Estimates from a network trained on simulations for real and hypothetical materials (not calculations).

[ML-r2SCAN+rVV10 and r2SCAN] K2Li6InSnP5 [No. 2]: hole Fröhlich parameter αh = 1.51